Approximate values from a learned model.

Q: What does ML-r2SCAN meta-GGA give for Al5Os3Sr2 (space group C2/c)?
A: The min. plasma freq. is 1.62 eV.